Surrogate-model predictions

wurtzite GaN, complex of In on the Ga site and a Ga vacancy
functional: ML-HSE06
charge-neutral pair binding energy: 0.11 eV

monoclinic HfO2, Cu_Hf substitution beside barium substituting for hafnium
functional: surrogate HSE06
binding energy, neutral complex from neutral partners: 1.88 eV